| crystal | space group | case | functional | remark | result |
|---|---|---|---|---|---|
| 30.9In2O3·52.9SnO2·16.2Al2O3 glass | - | - | ML-r²SCAN+rVV10 | a learned potential made the glass | Young's modulus 123 GPa |
| Cu3VO6 | P3m1 | - | ML-HSE06 hybrid DFT | - | electronic part of the relative permittivity (εel) 6.84 |
| Ca2Ir3ZnGa4 | P-4m2, no. 115 | - | ML-r2SCAN meta-GGA | - | ωp 4.28 eV |
| In6S7 | P2_1/m, no. 11 | fluorine dopant on a sulfur site | ML-r²SCAN with HSE06 band edges | further charges may be stable | charge-state transition level (0/+) referenced to the VBM 0.74 eV |
| In0.1875Ga0.8125Sb/Zn0.5Cd0.3125Mg0.1875Te interface, (110) orientation, at the in-plane lattice constant of InAs | - | - | ML-HSE06 with spin–orbit coupling | this method failed a lab check | VBM of the first layer relative to the second layer 0.88 eV |
| 47TiO2·20.5Nb2O5·32.5GeO2 glass | - | - | ML-r2SCAN meta-GGA | a learned potential made the glass | static dielectric constant 17.7 |
| Th3V6SnN6 | P6, no. 168 | - | ML-r2SCAN meta-GGA | - | average linear thermal expansion coefficient at 300 K 7.4 ×10⁻⁶ K⁻¹ |
| AgInS2 | I-42d, no. 122 | vacancy on the sulfur sublattice, in the growth that favours it most | ML-r²SCAN+rVV10 with HSE06 band edges | further charges may be stable | defect formation energy with EF halfway between the VBM and CBM 1.52 eV |
| CuAl4BSe8 | F-43m, no. 216 | - | ML-HSE06 hybrid DFT | - | predicted energy gap 1.42 eV |
| Si0.65Sr0.35O0.567N0.722 glass | - | - | ML-r2SCAN meta-GGA | a learned potential made the glass | static dielectric constant 10.3 |
| kesterite Ag2ZnSnS4 | - | silver antisite on the zinc site, in the growth that favours it most | ML-r²SCAN with HSE06 band edges | further charges may be stable | defect formation energy with EF halfway between the VBM and CBM 0.35 eV |
| In0.5Ga0.5As0.5625P0.4375/In0.875Al0.125As on GaAs(110) | - | - | ML-HSE06 with spin–orbit coupling | this method failed a lab check | CBM of the second layer relative to the first layer -0.31 eV |
| 87.3HfO2·11.2ZrO2·1.5Al2O3 glass | - | - | ML-r²SCAN with HSE06's shift | a learned potential made the glass; this method failed a lab check | predicted optical band gap Eg from the Tauc plot 5.38 eV |
| InAs/AlAs0.125P0.875 interface, (001) orientation, at the in-plane lattice constant of GaP | - | - | ML-HSE06 with spin–orbit coupling | this method failed a lab check | CBM of the second layer relative to the first layer 0.42 eV |
| crystalline Mn on amorphous Al2O3 | - | - | ML-r2SCAN meta-GGA | a learned potential made the glass | work of separation with slabs frozen at the interface geometry 2.38 J m⁻² |
| SnCl4 | P2_1/c, no. 14 | - | ML-r2SCAN meta-GGA | without LO-TO splitting | top zone-centre optical mode 392 cm⁻¹ |
| Hf2CuZn(111) surface | Fm-3m, no. 225 | - | ML-r2SCAN meta-GGA | - | electron work function 3.85 eV |
| amorphous Zr64Si32Ta4 oxide | - | - | ML-r²SCAN+rVV10 | a learned potential made the glass | Young's modulus 107 GPa |
| Mg2GaSbN4 | Pmn21 | Tb on Mg's site | ML-HSE06 hybrid DFT | further charges may be stable; 4f levels left out | charge-state transition level (0/+) referenced to the VBM 2.63 eV |
| GdZr6WO16(112) surface | I422, no. 97 | - | ML-r2SCAN meta-GGA | - | valence band maximum below the vacuum level 4.58 eV |
| Ag3Cs2 | R-3m, no. 166 | - | ML-r²SCAN+rVV10, from the Fermi surface | - | ⟨ωp⟩ 3.28 eV |
| Pm-3m Ca3SnO(100) on Pnma Cs2S(100) | - | - | ML-r²SCAN+rVV10 with HSE06 band edges | - | VBM of the film relative to the substrate 3.21 eV |
| Nb3CoGe4 | C2/m, no. 12 | - | ML-r²SCAN, quasi-harmonic to first order | - | mean linear thermal expansion coefficient at 300 K from r2SCAN 9.6 ×10⁻⁶ K⁻¹ |
| Si0.83Sr0.17O1.331N0.333 glass | - | - | ML-r²SCAN with HSE06's shift | a learned potential made the glass; this method failed a lab check | predicted optical band gap Eg from the Tauc plot 5.64 eV |